Learned estimates of DFT results for real and hypothetical materials:

Task: estimate the ML-r2SCAN result for the (010) facet of Bi4NiO9 [P2/c].
Answer: E_vac − E_VBM 5.8 eV

Q: What does ML-r2SCAN give for La3InTh2N4 [P6_3/mmc]?
A: The compression modulus is 101 GPa.

Task: estimate the ML-r2SCAN+rVV10 result for the (11-20) facet of Th8Te2AsS6N3 [R3m].
Answer: work function 3.4 eV

Q: What does an ML model of a dielectric-dependent hybrid+SOC give for Ba0.5Sr0.5Sn0.5Ti0.5O3/KTaO3 on PrScO3(001) (remark: this method failed a lab check)?
A: The valence band offset ΔE_v (positive if lower in the second layer) is -0.1 eV.